Estimates, from a fitted model

# ML-estimated heat conductivity [W/(m K)]; ML-estimated θ_D [kelvins]; ML-estimated formation enthalpy [eV/atom]; ML-estimated tensile modulus [GPa]; ML-estimated volume modulus [GPa]
K2La2TlF9 is 1.24 276 -3.6 61 51
Li2.76As0.6Se0.24 is 2.57 457 -0.9 69 30
Fe3O7Ta is 4.76 500 -2.1 200 180
Li2GeS3 is 4.23 335 -1.0 44 37
ZnH2 is 5.01 326 0.04 39 23
Gd5(SiSb)2 is 1.79 243 -1.0 90 64
K2Zn2Te3O9 is 1.16 244 -1.5 44 32
I4/mmm Re8Si is 16.2 344 -0.07 390 350
Zn2Co12Sb7 is 9.8 335 -0.15 160 140
Sr4Zr3Te10 is 0.64 191 -1.4 51 42
Dy2BeO4 is 4.01 424 -3.6 170 150
CeBiSe2O is 0.82 196 -1.8 74 71
La4Rh4Bi is 8.6 187 -0.80 69 74
AgBS2 is 1.51 275 -0.36 62 79
As3Pd is 11.2 283 -0.23 120 100
Sc2Ge2O7 is 7.2 564 -2.9 190 160
VGa2O4 is 5.4 530 -2.3 210 180
Cu3BiSe4 is 4.34 198 -0.23 47 61
ordered Na0.5Cs0.5I is 0.63 122 -1.6 16 13
Sm3Fe5Te12 is 1.40 190 -0.71 57 42
Ge0.76Ti0.24O2 is 7.3 701 -2.2 290 210
BTaFe2 is 21.0 528 -0.42 410 270
S15Pb3As8 is 0.89 203 -0.25 36 26
BeAl1.977Mo0.023O4 is 29.5 1046 -3.4 400 240